# Estimates from a network trained on simulations for possibly hypothetical materials (not first-principles results)

Crystal	Space group	System	Method	Remark	Transition level above valence band (+1/0) [eV]
Al5As3S3	Cm	Ge_Al defect	ML-r2SCAN+rVV10 with HSE06 band edges	further charges may be stable	1.86
Sr2P2S6	P21/c	Cl on S's site	ML-r2SCAN with HSE06 band edges	further charges may be stable	2.10
ordered Cs0.5Rb0.5Se0.5S0.5	P3m1	Ba_Rb defect	ML-r2SCAN+rVV10 with HSE06 band edges	further charges may be stable	2.02
CaWON2	P1	v_N defect	ML-HSE06	further charges may be stable	1.60